These calculated values have been blurred a little, so none is exact

formula, space group, system, theory, remark, result
InP (indium(III) phosphide), -, vacant phosphorus site neighboring carbon incorporated on the phosphorus sublattice, approximate HSE, -, binding energy (positive if they attract) (between neutral defects) 1.52 eV
GaN (gallium(III) nitride), -, interstitial fluorine atom neighboring indium incorporated on the gallium sublattice, approximate HSE, In_Ga–F_i can rearrange into a lower defect; F_i can rearrange into a lower defect, binding energy (positive if they attract) (Fermi level at the conduction band's bottom) 0.02 eV
wurtzite AlN, P63mc, Ge on Al's site next to Hf on Al's site, approximate HSE, -, binding energy (positive if they attract) (Ge_Al(+1) + Hf_Al(+1) → Ge_Al–Hf_Al(+2)) -0.08 eV
CaF₂ (calcium fluoride), "Fm-3m, No. 225", vacant fluorine site neighboring a vacant calcium site, approximate HSE, the host may rearrange around v_Ca(0), binding energy (positive if they attract) (between neutral defects) 7.2 eV
HfZrO4, Pc, "C on O's site next to a vacancy of O, an ordered alloy", approximate HSE, -, transition level below conduction band (-2/-4) 0.06 eV
diamond (carbon), -, tin at a substitutional site neighboring germanium at a substitutional site, approximate HSE, Ge_C–Sn_C(+2) may not be converged; Ge_C–Sn_C(+1) may not be converged, transition level above valence band (+2/+1) 0.42 eV
HfO2, Pca21, vacancy of O next to interstitial H, approximate HSE, -, binding energy (positive if they attract) (v_O(0) + H_i(-1) → v_O–H_i(-1)) 0.66 eV
2H-molybdenum disulphide, -, titanium incorporated on the molybdenum sublattice neighboring phosphorus incorporated on the sulfur sublattice, approximate HSE, -, binding energy (positive if they attract) (P_S(-1) + Ti_Mo(0) → P_S–Ti_Mo(-1)) -0.34 eV
Si (silicon), -, zinc at a substitutional site neighboring tin at a substitutional site, approximate HSE, -, binding energy (positive if they attract) (Sn_Si(0) + Zn_Si(0) → Sn_Si–Zn_Si(0)) 0.42 eV
4H-silicon carbide, "P6₃mc, No. 186", germanium incorporated on the silicon sublattice neighboring aluminum incorporated on the silicon sublattice, approximate HSE, -, binding energy (positive if they attract) (Fermi level at mid-gap) -0.06 eV
sapphire (aluminum oxide), -, titanium incorporated on the aluminum sublattice, approximate HSE, -, transition level above valence band (0/-1) 6.18 eV
tungstenite (tungsten disulphide), "P6₃/mmc, No. 194", interstitial hydrogen atom neighboring oxygen incorporated on the sulfur sublattice, approximate HSE, at or just beyond a band edge in HSE06, transition level below conduction band (0/-1) -0.11 eV
wurtzite beryllia, -, "sodium interstitial migration, +1 charge state", approximate r²SCAN, -, migration barrier (within the (0 0 1) plane) 0.3 eV
beta-silicon nitride, -, phosphorus incorporated on the silicon sublattice neighboring carbon incorporated on the silicon sublattice, approximate HSE, -, binding energy (positive if they attract) (C_Si(0) + P_Si(+1) → C_Si–P_Si(+1)) 0.11 eV
α-quartz GeO2, P3121, F on O's site next to interstitial H, approximate HSE, -, transition level above valence band (+2/0) 4 eV
GaAs (gallium(III) arsenide), -, oxygen incorporated on the arsenic sublattice neighboring beryllium incorporated on the gallium sublattice, approximate HSE, the host may rearrange around Be_Ga–O_As(-2); the host may rearrange around O_As(-1), binding energy (positive if they attract) (Be_Ga(-1) + O_As(-1) → Be_Ga–O_As(-2)) -0.02 eV